Predictions of a model fitted to DFT for known or invented materials (not first-principles results).

formula & method & remark & VBO (first layer relative to the second layer) [eV] \\
\hline
Ga0.8125In0.1875As/AlAs heterojunction on a (001) InP substrate & ML-HSE06 + spin-orbit coupling & this method failed a lab check & 0.5 \\
GaSb0.875As0.125/GaP heterojunction on a (110) In0.3375Al0.6625As substrate & ML-HSE06 + spin-orbit coupling & this method failed a lab check & 1.1 \\
In0.375Al0.4375Ga0.1875N/Zn0.9375Mg0.0625O heterojunction on a (0001) Mg0.0625Zn0.9375O substrate & ML-HSE06 + spin-orbit coupling & this method failed a lab check & 0.1 \\
In0.1875Al0.0625Ga0.75As/Al0.5625Ga0.4375As0.6875P0.3125 on GaP(001) & ML-HSE06 + spin-orbit coupling & this method failed a lab check & 0.6 \\
AlSb0.9375As0.0625/In0.5Al0.5As0.875Sb0.125 heterojunction on a (001) ZnTe substrate & ML-HSE06 + spin-orbit coupling & this method failed a lab check & 0.3 \\
AlSb0.3125As0.6875/Al0.75Ga0.25As0.875Sb0.125 heterojunction on a (001) GaAs substrate & ML-HSE06 + spin-orbit coupling & this method failed a lab check & 0.2 \\
Ge0.90625Si0.09375/In0.25Ga0.75As0.0625P0.9375 heterojunction on a (001) InP substrate & ML-HSE06 + spin-orbit coupling & this method failed a lab check & 0.7 \\
Ga0.8125In0.1875As/GaAs heterojunction on a (110) Al0.3125Ga0.6875As substrate & ML-HSE06 + spin-orbit coupling & this method failed a lab check & 0.1 \\
In0.1875Ga0.8125As0.4375P0.5625/InP0.875As0.125 heterojunction on a (001) InP substrate & ML-HSE06 + spin-orbit coupling & this method failed a lab check & 0.3 \\
InP0.6875As0.3125/InP0.0625As0.9375 heterojunction on a (001) GaSb substrate & ML-HSE06 + spin-orbit coupling & this method failed a lab check & -0.1 \\
GaAs/AlAs0.8125Sb0.1875 on AlP(001) & ML-HSE06 + spin-orbit coupling & this method failed a lab check & 0.2 \\
Al0.5625In0.4375As/GaSb0.5P0.5 heterojunction on a (001) InP substrate & ML-HSE06 + spin-orbit coupling & this method failed a lab check & -0.6 \\
AlSb0.4375P0.5625/In0.4375Al0.5625As0.8125P0.1875 heterojunction on a (001) In0.96Ga0.04P substrate & ML-HSE06 + spin-orbit coupling & this method failed a lab check & 0.2 \\
GaAs/Si0.46875Ge0.40625Sn0.125 on GaP(001) & ML-HSE06 + spin-orbit coupling & this method failed a lab check & -0.4 \\
Ga0.625In0.375As/Al0.5625Ga0.4375As0.6875P0.3125 heterojunction on a (001) InP substrate & ML-HSE06 + spin-orbit coupling & this method failed a lab check & 0.2 \\
Ga0.5625In0.4375P/Ga0.125Al0.875P heterojunction on a (001) GaAs substrate & ML-HSE06 + spin-orbit coupling & this method failed a lab check & 0.3 \\
GaAs/Sn0.09375Si0.90625 heterojunction on a (110) GaAs substrate & ML-HSE06 + spin-orbit coupling & this method failed a lab check & -0.1 \\
Ga0.75In0.25As/In0.75Ga0.25As0.4375P0.5625 heterojunction on a (001) InP substrate & ML-HSE06 + spin-orbit coupling & this method failed a lab check & 0.3 \\
Ga0.875Al0.125As/In0.0625Al0.875Ga0.0625P heterojunction on a (001) GaAs substrate & ML-HSE06 + spin-orbit coupling & this method failed a lab check & 0.8 \\
CdSe/Al0.125In0.875As heterojunction on a (001) In0.9375Al0.0625As substrate & ML-HSE06 + spin-orbit coupling & this method failed a lab check & -0.7 \\
AlSb/In0.5Al0.5As0.875Sb0.125 heterojunction on a (001) AlAs0.25Sb0.75 substrate & ML-HSE06 + spin-orbit coupling & this method failed a lab check & 0.3 \\
ZnO/Ga0.75Al0.25N heterojunction on a (0001) ZnO substrate & ML-HSE06 + spin-orbit coupling & this method failed a lab check & 0.2 \\
Al0.6875In0.3125P/GaAs heterojunction on a (001) Si0.75Ge0.25 substrate & ML-HSE06 + spin-orbit coupling & this method failed a lab check & -0.9 \\
Sn/Ge0.96875Sn0.03125 on InP(001) & ML-HSE06 + spin-orbit coupling & this method failed a lab check & -0.1 \\
In0.1875Ga0.8125As0.625P0.375/ZnSe heterojunction on a (001) GaAs substrate & ML-HSE06 + spin-orbit coupling & this method failed a lab check & 0.8 \\
Ga0.5625In0.4375As/Hg0.3125Zn0.6875S0.5Se0.5 heterojunction on a (001) GaAs substrate & ML-HSE06 + spin-orbit coupling & this method failed a lab check & 0.9 \\
GaSb0.3125P0.6875/Ge0.5Si0.5 heterojunction on a (110) GaAs substrate & ML-HSE06 + spin-orbit coupling & this method failed a lab check & -0.1 \\
Si0.71875Ge0.21875Sn0.0625/Ge0.40625Si0.59375 heterojunction on a (001) Si0.75Ge0.25 substrate & ML-HSE06 + spin-orbit coupling & this method failed a lab check & 0.0 \\
Ge0.46875Sn0.53125/Al0.375Ga0.625P0.9375Sb0.0625 heterojunction on a (110) Si0.3125Ge0.6875 substrate & ML-HSE06 + spin-orbit coupling & this method failed a lab check & 1.5 \\
GaP0.3125As0.6875/In0.3125Al0.6875As0.8125Sb0.1875 heterojunction on a (001) GaAs substrate & ML-HSE06 + spin-orbit coupling & this method failed a lab check & -0.2 \\
Ga0.9375Al0.0625As/Ga0.6875Al0.3125As heterojunction on a (001) Al0.875Ga0.125P substrate & ML-HSE06 + spin-orbit coupling & this method failed a lab check & 0.2 \\
Zn0.875Mg0.125Se/GaAs on Ge(110) & ML-HSE06 + spin-orbit coupling & this method failed a lab check & -1.1 \\